Neural-network predictions (not calculations).

| Compound | Method | Remark | Work of interfacial separation [J/m2] |
|---|---|---|---|
| film of CuAu3 (100) (Pm-3m) on MoO2 (100) (P42/mnm), lattice match 2 | ML-r2SCAN+rVV10 | this method failed a lab check | 1.11 |
| film of Pd3Te2 (010) (Cmcm) on BaBiO3 (010) (C2/m) | ML-r2SCAN+rVV10 | this method failed a lab check | 1.10 |
| film of CdTe (110) (F-43m) on CuAlTe2 (001) (I-42d) | ML-r2SCAN+rVV10 | this method failed a lab check | 0.47 |
| film of HgF2 (110) (Fm-3m) on Li2AgSb (110) (F-43m) | ML-r2SCAN+rVV10 | this method failed a lab check | 2.36 |
| film of BaS (100) (Fm-3m) on ThOSe (001) (P4/nmm) | ML-r2SCAN+rVV10 | this method failed a lab check | 0.45 |
| film of AlInAs2 (100) (P-4m2) [zincblende (110)] on CaO (100) (Fm-3m) | ML-r2SCAN+rVV10 | this method failed a lab check | 0.69 |
| Cmcm CrB(111) on Pmc21 AlInN2(010) [wurtzite (10-10)] | ML-r2SCAN+rVV10 | this method failed a lab check | 2.46 |
| R-3c Ga2O3(01-12) on I-42m Zr3GeO8(001) | ML-r2SCAN+rVV10 | this method failed a lab check | 2.74 |
| P42/mnm RuO2(100) on Fm-3m Al(100) | ML-r2SCAN+rVV10 | this method failed a lab check | 4.66 |
| film of AlInAs2 (112) (P-4m2) [zincblende (110)] on LaOS (111) (Cmce) | ML-r2SCAN+rVV10 | this method failed a lab check | 0.78 |
| film of Mo3Ga (110) (Pm-3n) on InSe (0001) (P-6m2) | ML-r2SCAN+rVV10 | this method failed a lab check | 2.03 |
| Fm-3m SrCl2(110) on P21/c TaON(111) | ML-r2SCAN+rVV10 | this method failed a lab check | 0.55 |
| film of RbLaO2 (10-14) (R-3m) on Bi2Se3 (0001) (R-3m) | ML-r2SCAN+rVV10 | this method failed a lab check | 0.32 |
| film of Ag2BaS2 (0001) (P-3m1) on SrMg2N2 (0001) (P-3m1) | ML-r2SCAN+rVV10 | this method failed a lab check | 1.04 |
| film of Sr3P2O8 (01-12) (R-3m) on Al2O3 (0001) (R-3c), lattice match 2 | ML-r2SCAN+rVV10 | this method failed a lab check | 1.61 |
| film of FeCo (110) (Pm-3m) on Ge (110) (Fd-3m) | ML-r2SCAN+rVV10 | this method failed a lab check | 3.04 |
| film of SiC (110) (F-43m) on WSe2 (0001) (P63/mmc) | ML-r2SCAN+rVV10 | this method failed a lab check | 0.36 |
| film of Ag (110) (Fm-3m) on In2Si2O7 (110) (C2/m) | ML-r2SCAN+rVV10 | this method failed a lab check | 1.01 |
| film of PtIn2 (110) (Fm-3m) on RbAlF4 (001) (P4/mbm) | ML-r2SCAN+rVV10 | this method failed a lab check | 0.17 |
| film of NbAs2 (001) (C2/m) on MgS (100) (Fm-3m) | ML-r2SCAN+rVV10 | this method failed a lab check | 1.01 |
| film of InSe (0001) (R3m) on Sc5Ge3 (10-10) (P63/mcm) | ML-r2SCAN+rVV10 | this method failed a lab check | 1.99 |
| film of SrNb4O6 (001) (P4/mmm) on GaAs (100) (F-43m), lattice match 2 | ML-r2SCAN+rVV10 | this method failed a lab check | 1.11 |
| film of Al (100) (Fm-3m) on BeS (110) (F-43m) | ML-r2SCAN+rVV10 | this method failed a lab check | 0.38 |
| film of Ag2GeS3 (100) (Cmc21) on TiN (100) (Fm-3m) | ML-r2SCAN+rVV10 | this method failed a lab check | 0.80 |
| Pmmn TaNi3(100) on P63/mmc Hf(10-10) | ML-r2SCAN+rVV10 | this method failed a lab check | 4.63 |
| film of YSF (0001) (P63/mmc) on MgMoN2 (10-10) (P63/mmc) | ML-r2SCAN+rVV10 | this method failed a lab check | 1.12 |
| film of AgScO2 (11-20) (R-3m) on CuGaS2 (110) (I-42d) | ML-r2SCAN+rVV10 | this method failed a lab check | 1.05 |
| film of SrZn2As2 (10-11) (P-3m1) on MgSe (100) (Fm-3m) | ML-r2SCAN+rVV10 | this method failed a lab check | 0.56 |
| film of ScPdSb (110) (F-43m) on Ti5Si3 (10-10) (P63/mcm) | ML-r2SCAN+rVV10 | this method failed a lab check | 2.98 |
| Fd-3m LuIr2(111) on P63/mmc Zr(0001) | ML-r2SCAN+rVV10 | this method failed a lab check | 5.20 |
| Pm-3m LaAlO3(110) on Cmcm CaPtO3(110) | ML-r2SCAN+rVV10 | this method failed a lab check | 2.76 |
| film of FeRh (100) (Pm-3m) on Cu (100) (Fm-3m) | ML-r2SCAN+rVV10 | this method failed a lab check | 3.61 |